Surrogate-model predictions

zircon-type ZrSiO4, N-C pair (N_i–C_i)
functional: ML-estimated HSE06
remark: shallow levels aren't counted
(1−/0) charge transition level below the CBM: 2.4 eV

alpha-quartz silica, Cu-Sr pair (Cu_i–Sr_Si)
functional: estimated HSE06
remark: shallow levels aren't counted
(3−/1−) charge transition level below the CBM: 0.34 eV

cubic scandia (space group Ia-3, No. 206), Co-Nb pair (Co_i–Nb_Sc)
functional: estimated HSE06
remark: shallow levels aren't counted
(1−/0) charge transition level below the CBM: 0.59 eV

wurtzite aluminum nitride, Be-Re pair (Be_i–Re_Al)
functional: ML-predicted HSE06
remark: shallow levels aren't counted
(1−/0) charge transition level below the CBM: 0.99 eV

β-silicon nitride, Sn-Re pair (Sn_Si–Re_Si)
functional: ML-predicted HSE06
remark: shallow levels aren't counted
(1+/2+) charge transition level below the CBM: 4.84 eV

h-BN (space group P63/mmc), Br on N's site next to a vacancy of N
functional: estimated HSE06
remark: shallow levels aren't counted
(0/1+) charge transition level below the CBM: 1.69 eV

β-gallium(III) oxide (space group C2/m, No. 12), La-Ca pair (La_Ga–Ca_Ga)
functional: surrogate HSE06
remark: shallow levels aren't counted
(0/1+) charge transition level below the CBM: 3.59 eV

c-silicon, Cu-Be pair (Cu_i–Be_i)
functional: surrogate HSE06
remark: shallow levels aren't counted
(0/1+) charge transition level below the CBM: 0.15 eV